Machine-learning estimates, not calculations

P6/mmm ScB2(10-11)/Cmcm TaB(010) interface / estimated r2SCAN+rVV10 / work of separation 4.6 J/m²
P6/mmm MgB2(10-11)/P-4m2 AlInAs2(001) [zincblende (100)] interface / estimated r2SCAN+rVV10 (remark: this method failed a lab check: work of separation) / work of separation 1.2 J/m²
I4_1md NbAs(101)/I4/mmm Cs2HgO2(001) interface / estimated r2SCAN+rVV10 (remark: this method failed a lab check: work of separation) / work of separation 0.4 J/m²
R-3m SrSn2As2(0001) on R-3c NaNO3(0001) / estimated r2SCAN+rVV10 (remark: this method failed a lab check: work of separation) / work of separation 0.2 J/m²
Pm-3m Ni3Si(100)/P2_1/m TiS3(001) interface / estimated r2SCAN+rVV10 (remark: this method failed a lab check: work of separation) / work of separation 2.5 J/m²
P4/mmm FePd(101)/I4/mmm Rb2HgO2(001) interface / estimated r2SCAN+rVV10 (remark: this method failed a lab check: work of separation) / work of separation 0.5 J/m²
Im-3m Nb(110)/P6/mmm ThNi2(10-10) interface / estimated r2SCAN+rVV10 / work of separation 4.6 J/m²
P6_3/mmc C(0001)/Cmcm CaAg(111) interface / estimated r2SCAN+rVV10 / work of separation 0.5 J/m²